compound & functional & remark & predicted Tauc gap energy E_T [eV] \\
\hline
amorphous La73Si15Al8Zr4 oxide & ML-r2SCAN with HSE06's shift & a learned potential made the glass; this method failed a lab check & 5.35 \\
amorphous Si0.75La0.19Al0.06O1.875 & ML-r2SCAN with HSE06's shift & a learned potential made the glass; this method failed a lab check & 6.61 \\
amorphous Hf0.58Si0.42OxNy (N/(N+O) = 0.12) & ML-r2SCAN with HSE06's shift & a learned potential made the glass; this method failed a lab check & 4.78 \\
amorphous Ga32In11S57 & ML-r2SCAN with HSE06's shift & a learned potential made the glass; this method failed a lab check & 2.22 \\